formula	symmetry	case	method	remark	valence band maximum below the vacuum level [eV]
GdH₃ (gadolinium trihydride)	P6₃/mmc, No. 194	(101̄0) facet, from the bulk band edges	ML-HSE06	-	3.51
LiBa₂S₃ (100) surface	P2₁/m, No. 11	from the bulk band edges	ML-HSE06	-	4.53
Ba3ScIrO6	C2/c	(100) surface, from the bulk band edges	ML-HSE06	-	2.55
Tm₃InO₆ (0001) surface	R3̄, No. 148	from the bulk band edges	ML-r2SCAN	4f levels left out	5.49
C₁₃H₈F₂N₄S (111̄) surface	C2/c, No. 15	from the bulk band edges	ML-r2SCAN	-	5.66
Ga₃Te₃ClF₂ (011̄5) surface	R3̄m, No. 166	from the bulk band edges	ML-HSE06	-	6.69
Zn₂Zr₇O₁₆ (0001) surface	R3̄, No. 148	from the bulk band edges	ML-r2SCAN	-	6.95
Cs₃HgZn₂F₉ (112̄1) surface	P3̄m1, No. 164	from the bulk band edges	ML-HSE06	-	7.75
AlGaF6	R-3	(02-21) surface, from the bulk band edges	ML-r2SCAN+U	-	11.76
K₂TiI₆ (331) surface	Fm3̄m, No. 225	from the bulk band edges	ML-HSE06	-	6.31
Na₂₀Tl₂Ga₃Rh₁₅S₄₀ (110) surface	P1̄, No. 2	from the bulk band edges	ML-r2SCAN+rVV10	-	4.72
NiMoO₄ (nickel molybdate)	P2/c, No. 13	(110) facet, from the bulk band edges	ML-r2SCAN	-	8.09
CsInNpBr6	P312	(0001) surface, from the bulk band edges	ML-HSE06	-	5.62
BaCu(SO₃)₂ (100) surface	C2/c, No. 15	from the bulk band edges	ML-HSE06	-	6.97
Ce₂NHCl₂ (101) surface	Ibam, No. 72	from the bulk band edges	ML-HSE06	-	4.98
CaB2S4	Cccm	(011) surface, from the bulk band edges	ML-r2SCAN	-	6.40